| compound | space group | method | predicted band gap Eg [eV] |
|---|---|---|---|
| TiPoO4 | Pc | ML-r²SCAN+rVV10 | 2.82 |